These calculated values have been blurred a little, so none is exact.

If approximate HSE06 is used for V(Zn)-mediated Ni(Zn) diffusion in zinc sulfide (F-43m, no. 216, zinc-blende, 2- charge state, unpaired electrons: 2), the resulting top of the highest hop in which the guest moves is about 0.69 eV.
The approximate r2SCAN prediction for the top of the highest hop in which the guest moves of V(As)-mediated Sb(As) diffusion in ordered In0.5Ga0.5As (P-4m2, no. 115, ordered zinc-blende, 1+ charge state) is about 2.20 eV.
Approximate r2SCAN | V(Zr)-mediated Re(Zr) diffusion in zirconium nitride (Fm-3m, no. 225, rock-salt) (remark: The lowest form has the vacancy as far from the guest as the definition allows, so they may repel, and be kept together only by the definition) | top of the highest hop in which the guest moves | about 3.3 eV
The approximate HSE06 data give the top of the highest hop in which the guest moves for V(O)-mediated Cl(O) diffusion in scandium oxide (Ia-3, no. 206, bixbyite, 1+ charge state) (remark: At the lowest form or the saddle a carrier is only weakly bound, and spreads over much of the supercell) as about 1.68 eV.
For a system consisting of Ti migration by the vacancy mechanism in InP (F-43m, zinc-blende, on In's site, paired with a vacancy of In, charge -2), the approximate HSE06 top of the highest hop in which the guest moves is 2.11 eV.
Approximate r2SCAN top of the highest hop in which the guest moves for Hf migration by the vacancy mechanism in SnO2 (P42/mnm, rutile, on Sn's site, paired with a vacancy of Sn, charge -4) (remark: r2SCAN's barrier changed by -0.36 eV from the smaller supercell to the larger, so it may not be converged in the cell's size): 2.65 eV.
According to approximate HSE06, the top of the highest hop in which the guest moves for V(Ge)-mediated Nb(Ge) diffusion in germanium dioxide (P4_2/mnm, no. 136, rutile, 3- charge state) equals 3.19 eV.
In the case of V(Ag)-mediated Mn(Ag) diffusion in silver (Fm-3m, no. 225, fcc), the top of the highest hop in which the guest moves from approximate r2SCAN is 0.9 eV.
With approximate r2SCAN, the top of the highest hop in which the guest moves for N migration by the vacancy mechanism in HfSiO4 (I41/amd, zircon-type, on O's site, paired with a vacancy of O, charge +1) (remark: In r2SCAN a form with the empty site further from the guest, or the host further rearranged, lies up to 0.4 eV below the lowest compact form) is about 2.00 eV.
At the approximate r2SCAN level, the top of the highest hop in which the guest moves for V(Rh)-mediated Cr(Rh) diffusion in rhodium (Fm-3m, no. 225, fcc) is 1.27 eV.
For La migration by the vacancy mechanism in In2O3 (Ia-3, bixbyite, on In's site, paired with a vacancy of In, charge -3), the top of the highest hop in which the guest moves at the approximate HSE06 level of theory is 2.2 eV.
For V(O)-mediated Cl(O) diffusion in magnesium oxide (Fm-3m, no. 225, rock-salt, 3+ charge state), the approximate HSE06 top of the highest hop in which the guest moves is about 2.67 eV.
Approximate r2SCAN puts the top of the highest hop in which the guest moves for V(O)-mediated Cl(O) diffusion in beryllium oxide (P6_3mc, no. 186, wurtzite, 3+ charge state) (remark: The guest and the vacancy have formal charges of one sign, so they may repel, and be kept together only by the definition) at 1.32 eV.
The approximate HSE06 top of the highest hop in which the guest moves for Al migration by the vacancy mechanism in CaF2 (Fm-3m, fluorite-type, on Ca's site, paired with a vacancy of Ca, charge -1) is about 1.2 eV.
Turning to V(Y)-mediated Ca(Y) diffusion in yttrium oxyfluoride (R-3m, no. 166, rhombohedral, 4- charge state) (remark: The guest and the vacancy have formal charges of one sign, so they may repel, and be kept together only by the definition), the approximate HSE06 top of the highest hop in which the guest moves amounts to 2.83 eV.
We consider V(P)-mediated S(P) diffusion in indium phosphide (F-43m, no. 216, zinc-blende, neutral charge state), for which the approximate r2SCAN top of the highest hop in which the guest moves is 2.00 eV.
If you need the top of the highest hop in which the guest moves for V(Zn)-mediated Cu(Zn) diffusion in zinc selenide (F-43m, no. 216, zinc-blende, 3- charge state) (remark: The guest and the vacancy have formal charges of one sign, so they may repel, and be kept together only by the definition), approximate HSE06 gives 0.8 eV.
If you need the top of the highest hop in which the guest moves for S migration by the vacancy mechanism in BeO (P63mc, wurtzite, on O's site, paired with a vacancy of O, charge 0) (remark: At the highest saddle the closed shell isn't the lowest electronic state), approximate HSE06 gives about 4.9 eV.
